# Values estimated by a neural network for materials that may not exist (not first-principles results)

F8 Mo1 Ra2 [No. 12]
functional: ML-HSE06
ε<sub>∞</sub>: 2.33

Cd2 Se1 Te2 Zn1 [No. 36]
functional: ML-r2SCAN
electronic dielectric permittivity ε<sub>el</sub> (r2SCAN meta-GGA): 7.17

O12 Sc2 Te3 [No. 14]
functional: ML-HSE06
ε<sub>∞</sub>: 3.57

La1 O4 P1 [No. 152]
functional: ML-r2SCAN
ε<sub>∞</sub>: 3.12

Ba1 O6 Se2 Zn1 [No. 14]
functional: ML-r2SCAN
ε<sub>∞</sub>: 3.09

Bi1 O4 Sb1 [No. 52]
functional: ML-r2SCAN
ε<sub>∞</sub>: 4.77

NiFe5O12 [C2/m]
functional: ML-HSE06
ε<sub>∞</sub>: 7.93

MnCl<sub>2</sub>·2H<sub>2</sub>O [No. 12]
functional: ML-HSE06
ε<sub>∞</sub>: 2.68